tetragonal AlInP2(112) [zincblende (110)]/hexagonal CdS(11-20) was studied in ML-r2SCAN+rVV10 with HSE06 band edges, where its band offset VBM(AlInP2) − VBM(CdS) equals 0.82 eV.
the orthorhombic V3B4(001)/orthorhombic CaH2(011) interface was studied in ML-r2SCAN+rVV10 with HSE06 band edges (remark: this method failed a lab check), where its electron Schottky barrier equals 0.74 eV.
Within ML-r2SCAN, MgPd deposited on Si(110) is found to have an interface energy of 0.53 J/m².
La8CuAg2 (C2/m) was studied in ML-r2SCAN, where its elastic shear modulus equals 13.1 GPa.